Estimates for ideal, clean interfaces

orthorhombic MgSiN<sub>2</sub>(010) covered by orthorhombic LaGaO<sub>3</sub>(110) | surrogate r2SCAN+rVV10 | interface separation energy: 2.21 J m-2
Pm-3m MgPd(100) on Fm-3m Ir(100) | surrogate r2SCAN+rVV10 | interface separation energy: 4.21 J m-2
cubic InSb(111)A covered by hexagonal Ti<sub>2</sub>GaC(0001) | surrogate r2SCAN+rVV10 (remark: this method failed a lab check: work of separation) | interface separation energy: 3.07 J m-2
rhombohedral KErTe<sub>2</sub>(10-14) covered by hexagonal ScB<sub>2</sub>(10-11) | surrogate r2SCAN+rVV10 (remark: this method failed a lab check: work of separation) | interface separation energy: 1.08 J m-2
Fd-3m YNi2(111) on I4/mcm CuAl2(110) | surrogate r2SCAN+rVV10 | interface separation energy: 3.53 J m-2
hexagonal Al<sub>5</sub>C<sub>3</sub>N(0001) covered by tetragonal LaOCl(001) | surrogate r2SCAN+rVV10 | interface separation energy: 0.3 J m-2
trigonal BaZnO<sub>2</sub>(01-12) covered by tetragonal Sn(100) | surrogate r2SCAN+rVV10 (remark: this method failed a lab check: work of separation) | interface separation energy: 0.96 J m-2
orthorhombic LaFeO<sub>3</sub>(110) covered by cubic VRh<sub>3</sub>(111) | surrogate r2SCAN+rVV10 (remark: this method failed a lab check: work of separation) | interface separation energy: 2 J m-2
Rh(001) deposited on Ti-ended 211 MAX-structured Ti<sub>2</sub>SC(0001) | surrogate r2SCAN+rVV10 (remark: this method has passed no lab check, and failed one on pairs that react) | work of interfacial separation per unit area: 6.17 J m-2
P6/mmm HfB2(0001) on Pnma Cr3C2(101) | surrogate r2SCAN+rVV10 | interface separation energy: 5.21 J m-2
P42/mnm GeO2(110) on Fddd InOF(101) | surrogate r2SCAN+rVV10 | interface separation energy: 1.34 J m-2
Pm-3m PrCd(100) on Fd-3m Ge(100) | surrogate r2SCAN+rVV10 (remark: this method failed a lab check: work of separation) | interface separation energy: 2.92 J m-2
cubic Bi<sub>2</sub>Ir<sub>2</sub>O<sub>7</sub>(110) covered by cubic DyH<sub>2</sub>(110) | surrogate r2SCAN+rVV10 | interface separation energy: 3.83 J m-2
orthorhombic CaAg(001) covered by cubic Ag(110) | surrogate r2SCAN+rVV10 | interface separation energy: 1.92 J m-2
P-4m2 Ga2AsP(100) [zincblende (110)] on Pn-3m SiC2N4(110) | surrogate r2SCAN+rVV10 | interface separation energy: 0.38 J m-2
hexagonal ScTe(10-10) covered by cubic Fe(111) | surrogate r2SCAN+rVV10 | interface separation energy: 2.02 J m-2
tetragonal CuInSe<sub>2</sub>(103) covered by orthorhombic RuP<sub>2</sub>(010) | surrogate r2SCAN+rVV10 | interface separation energy: 1.22 J m-2
Fm-3m YSe(100) on I4/mmm Ba2ZnN2(110) | surrogate r2SCAN+rVV10 (remark: this method failed a lab check: work of separation) | interface separation energy: 1.13 J m-2
cubic GaSb(110) covered by trigonal TiSe<sub>2</sub>(0001) | surrogate r2SCAN+rVV10 (remark: this method failed a lab check: work of separation) | interface separation energy: 0.28 J m-2
tetragonal TeO<sub>2</sub>(101) covered by tetragonal ZnF<sub>2</sub>(100) | surrogate r2SCAN+rVV10 | interface separation energy: 0.6 J m-2
Mg(0001) deposited on Zr-ended orthorhombic perovskite-structured CaZrO<sub>3</sub>(010) | surrogate r2SCAN+rVV10 (remark: this method failed a lab check: a work of adhesion's change between two substrates) | work of interfacial separation per unit area: 0.97 J m-2
orthorhombic Si<sub>2</sub>N<sub>2</sub>O(110) covered by cubic TiTc(110) | surrogate r2SCAN+rVV10 (remark: this method failed a lab check: work of separation) | interface separation energy: 2.41 J m-2
cubic NiMnSb(100) covered by trigonal SiTe<sub>2</sub>(01-11) | surrogate r2SCAN+rVV10 | interface separation energy: 1.9 J m-2
P63/mmc Tc(10-11) on Pnma TcP3(100) | surrogate r2SCAN+rVV10 (remark: this method failed a lab check: work of separation) | interface separation energy: 4.12 J m-2
AgMg(110) on Ta2Si(112) (CuAl2 structure) | surrogate r2SCAN+rVV10 (remark: this method has passed no lab check, and failed one on pairs that react) | work of interfacial separation per unit area: 2.34 J m-2
tetragonal MgF<sub>2</sub>(101) covered by cubic TiCoSb(110) | surrogate r2SCAN+rVV10 | interface separation energy: 0.68 J m-2
trigonal MgBe<sub>2</sub>N<sub>2</sub>(0001) covered by hexagonal V<sub>2</sub>AlC(0001) | surrogate r2SCAN+rVV10 (remark: this method failed a lab check: work of separation) | interface separation energy: 3.92 J m-2
cubic ZnTe(100) covered by rhombohedral LaCuO<sub>2</sub>(01-12) | surrogate r2SCAN+rVV10 | interface separation energy: 0.8 J m-2
cubic Cu(110) covered by tetragonal ZrSiS(001) | surrogate r2SCAN+rVV10 | interface separation energy: 1.48 J m-2
tetragonal SnO<sub>2</sub>(110) covered by orthorhombic AgCuS(100) | surrogate r2SCAN+rVV10 | interface separation energy: 0.85 J m-2
Pb(001) on BaWO4(001) (scheelite structure) | surrogate r2SCAN+rVV10 (remark: this method failed a lab check: a work of adhesion's change between two substrates) | work of interfacial separation per unit area: 0.31 J m-2
tetragonal SrGa<sub>4</sub>(101) covered by hexagonal Zr(0001) | surrogate r2SCAN+rVV10 | interface separation energy: 2.85 J m-2